Surrogate-model predictions for real and hypothetical materials.

Crystal, Symmetry, System, Theory, Remark, Result
rhombohedral Sb (0001) deposited on tetragonal Ba₂ZnN₂ (001), -, -, ML-r²SCAN+rVV10 with HSE06 band edges, this method failed a lab check, barrier height Φ_Bn 0.90 eV
Zn₂PdBa₈, "C2/m, no. 12", (110)-oriented surface, ML-r²SCAN, -, surface energy 0.35 J/m²